According to ML-r2SCAN+rVV10, CsRb3U2Br8O4 (No. 14) has an electron effective mass of 43 m_e.